# Estimates from a network trained on simulations for materials that may not exist

Zn7CdCu32O40 (No. 2); ML-r2SCAN; lead of parallel spins over the best other order: -57 meV per magnetic atom
K4SnO4 (No. 2); ML-r2SCAN; gap slope with pressure: 62 meV/GPa
ScSb15O24 (No. 6); ML-HSE06; estimated least direct gap: 3.33 eV
V3YAu4 (No. 166); ML-r2SCAN; formation energy with spin-orbit coupling: -0.38 eV/atom
CuVO4 (No. 9); ML-r2SCAN + SOC; conduction spin splitting: 2.4 meV
WB(110)/Pt(001) interface; ML-r2SCAN+rVV10 (remark: this method failed a lab check); contact angle: 38 degrees
SmRhSi3 (I4mm); ML-r2SCAN; transverse sound speed: 3.11 km/s
Bi2O3 (No. 56), zinc at the bismuth position, in the growth environment that most promotes this defect; ML-r2SCAN with HSE06 band edges (remark: further charges may be stable); formation energy with Fermi level at valence band top (charge 0): 2.24 eV
HfMn4Cu (No. 216); ML-r2SCAN; colour CIELAB (L*): 81.3
Ca4ZnGa3 (No. 123); ML-r2SCAN; absorption of a small sphere in water (700 to 1350 nm): 5.49 μm²/μm³
Ti9V5Sn6Ru12S8 (No. 1); ML-r2SCAN; spin polarisation of current: 2 %
Mn5Zn5SnRu2 (No. 125); ML-r2SCAN; reflectance (550 nm): 54.7 %
CdIn6Sn2P16Pd4 (No. 15), sulfur at the phosphorus position; ML-HSE06 (remark: further charges may be stable); transition level below conduction band (0/-1): 0.01 eV
amorphous Al59Si29B12 oxynitride with 50% N; ML-r2SCAN+rVV10 (remark: a learned potential made the glass); mean coordination of the cations: 4.06
CaLuGaMoO6 (No. 7); ML-r2SCANh; largest atomic moment: 1.04 μB
CdZn(TeO4)2 (No. 148), at 300 kelvin; ML-r2SCAN; lattice thermal diffusivity: 1.10 mm²/s